Estimates for ideal, clean interfaces

## cubic RbAu(110) covered by B27-TiB(001)
ML-predicted r²SCAN+rVV10 results
remark: this method failed a lab check: work of separation
interface separation energy: 1.6 J m-2

## SnSe(111) (Cmcm) covered by hexagonal NbSe2(0001)
ML-predicted r²SCAN+rVV10 results
remark: this method failed a lab check: work of separation
interface separation energy: 0.4 J m-2

## trigonal MgCl2(0001) covered by AuCu3-type TmIn3(110)
ML-predicted r²SCAN+rVV10 results
remark: this method failed a lab check: work of separation
interface separation energy: 0.3 J m-2

## fcc Au(111) covered by orthorhombic Pd3Te2(110)
ML-predicted r²SCAN+rVV10 results
interface separation energy: 1.8 J m-2

## cubic ZnS(100) covered by rosiaite-type PbSb2O6(10-12)
ML-predicted r²SCAN+rVV10 results
interface separation energy: 1.6 J m-2

## monoclinic SrGeO3(10-1) covered by tetragonal PtS(101)
ML-predicted r²SCAN+rVV10 results
interface separation energy: 0.7 J m-2

## L21 Co2MnAl(110) covered by cubic Laves phase ScNi2(110)
ML-predicted r²SCAN+rVV10 results
interface separation energy: 4 J m-2

## tetragonal SnO2(100) covered by cubic ScSe(100)
ML-predicted r²SCAN+rVV10 results
remark: this method failed a lab check: work of separation
interface separation energy: 2.5 J m-2

## tetragonal MgF2(100) covered by ZrSi2-type HfGe2(010)
ML-predicted r²SCAN+rVV10 results
remark: this method failed a lab check: work of separation
interface separation energy: 0.8 J m-2

## monoclinic HfSe3(001) covered by hexagonal TaSi2(10-10)
ML-predicted r²SCAN+rVV10 results
remark: this method failed a lab check: work of separation
interface separation energy: 1.7 J m-2

## Ta(110) on SrO(001) (rock salt structure)
ML-predicted r²SCAN+rVV10 results
remark: this method failed a lab check: a work of adhesion's change between two substrates
work of interfacial separation per unit area: 1.3 J m-2

## monoclinic NbSb2(20-1) covered by hexagonal Ru(10-10)
ML-predicted r²SCAN+rVV10 results
interface separation energy: 3.2 J m-2

## orthorhombic InI(111) covered by cubic BaMoO3(100)
ML-predicted r²SCAN+rVV10 results
remark: this method failed a lab check: work of separation
interface separation energy: 0.8 J m-2

## δ-ZnCl2(100) covered by orthorhombic Y4C5(100)
ML-predicted r²SCAN+rVV10 results
remark: this method failed a lab check: work of separation
interface separation energy: 1.5 J m-2

## Pm-3m NdZn(111) on P213 CoSi(100)
ML-predicted r²SCAN+rVV10 results
interface separation energy: 2.9 J m-2

## cubic MgAg(110) covered by fluorite-type PrH2(111)
ML-predicted r²SCAN+rVV10 results
interface separation energy: 1.3 J m-2

## P6/mmm LaCu2(0001) on P-3m1 Li2CeP2(0001)
ML-predicted r²SCAN+rVV10 results
remark: this method failed a lab check: work of separation
interface separation energy: 1.7 J m-2

## tetragonal CuAlS2(110) covered by α-Al(111)
ML-predicted r²SCAN+rVV10 results
remark: this method failed a lab check: work of separation
interface separation energy: 0.7 J m-2

## K(110) on NiSi2(110) (fluorite structure)
ML-predicted r²SCAN+rVV10 results
remark: this method has passed no lab check, and failed one on pairs that react
work of interfacial separation per unit area: 1.1 J m-2

## tetragonal Mo5Si3(110) covered by CaCu5-type ThIr5(11-21)
ML-predicted r²SCAN+rVV10 results
interface separation energy: 4.7 J m-2

## cubic SrZrO3(100) covered by cubic SnF3(100)
ML-predicted r²SCAN+rVV10 results
interface separation energy: 1.6 J m-2

## Pnma K2SO4(100) on P-3m1 MgAl2C2(0001)
ML-predicted r²SCAN+rVV10 results
interface separation energy: 0.5 J m-2

## hexagonal WC(10-11) covered by orthorhombic YSi(111)
ML-predicted r²SCAN+rVV10 results
interface separation energy: 3 J m-2

## cubic Rb3AuO(100) covered by cubic HoTl(100)
ML-predicted r²SCAN+rVV10 results
remark: this method failed a lab check: work of separation
interface separation energy: 1.5 J m-2

## tetragonal Bi2O2Se(112) covered by fluorite-type DyH2(111)
ML-predicted r²SCAN+rVV10 results
remark: this method failed a lab check: work of separation
interface separation energy: 1.6 J m-2

## InSe(0001) (P63/mmc) covered by trigonal TiSe2(0001)
ML-predicted r²SCAN+rVV10 results
remark: this method failed a lab check: work of separation
interface separation energy: 0.3 J m-2

## cubic AlP(110) covered by AlB2-type YSi2(10-10)
ML-predicted r²SCAN+rVV10 results
remark: this method failed a lab check: work of separation
interface separation energy: 0.8 J m-2

## rhombohedral RbDyS2(0001) covered by cubic NdSe(100)
ML-predicted r²SCAN+rVV10 results
remark: this method failed a lab check: work of separation
interface separation energy: 0.2 J m-2

## antiperovskite Ti3InN(100) covered by B2 TiRe(100)
ML-predicted r²SCAN+rVV10 results
interface separation energy: 5.3 J m-2

## B1 NaI(110) covered by cubic NaCl(110)
ML-predicted r²SCAN+rVV10 results
interface separation energy: 0.3 J m-2

## orthorhombic AlGaN2(010) [wurtzite (10-10)] covered by C15 YRh2(111)
ML-predicted r²SCAN+rVV10 results
remark: this method failed a lab check: work of separation
interface separation energy: 2.5 J m-2

## α-Al(111) covered by cubic LaPb3(111)
ML-predicted r²SCAN+rVV10 results
interface separation energy: 1.3 J m-2